| Formula | Symmetry | Functional | Result |
|---|---|---|---|
| triclinic Ra4LaSbW2O13 | P-1 | ML-r²SCAN | electronic contribution to the dielectric constant 4.59 |
| monoclinic CuMgF4 | C2/m | ML-HSE | electronic contribution to the dielectric constant 2.16 |
| rhombohedral Au3VO4·6H2O | R3 | ML-r²SCAN | electronic contribution to the dielectric constant 3.65 |
| tetragonal NaScO2 | I41/amd | ML-r²SCAN | electronic contribution to the dielectric constant 3.69 |
| hexagonal YZn3As3 | P63/mmc | ML-r²SCAN | electronic dielectric permittivity εel (r2SCAN meta-GGA) 13.2 |
| orthorhombic CaLaAgTeSe2 | Cmcm | ML-HSE | electronic contribution to the dielectric constant 6.71 |
| trigonal V2Mo3S14 | P3 | ML-r²SCAN | electronic dielectric permittivity εel (r2SCAN meta-GGA) 9.1 |
| rhombohedral BaS3O9 | R3 | ML-HSE | electronic contribution to the dielectric constant 2.32 |
| Ba4Cu3NiF20 | Amm2 | ML-r²SCAN | electronic contribution to the dielectric constant 4.03 |
| triclinic C18H18N4O4 | P-1 | ML-HSE | electronic contribution to the dielectric constant 2.97 |
| tetragonal CaSnO2Se | P4mm | ML-r²SCAN | electronic contribution to the dielectric constant 5.20 |
| triclinic Sr8La2Co8As7O41 | P-1 | ML-HSE | electronic contribution to the dielectric constant 4.37 |
| monoclinic Ti2SnO5 | P21/c | ML-GGA-PBEsol | electronic contribution to the dielectric constant 6.64 |
| orthorhombic SrGdAgSe2S | Cmcm | ML-r²SCAN | electronic dielectric permittivity εel (r2SCAN meta-GGA) 6.60 |
| orthorhombic LaYGeMo2N8 | Pmm2 | ML-r²SCAN | electronic contribution to the dielectric constant 7.90 |
| monoclinic CaGe2O5 | C2/c | ML-r²SCAN | electronic contribution to the dielectric constant 3.55 |